- Y4CuZn (P21/m): ML-r²SCAN ħω_p 1.90 eV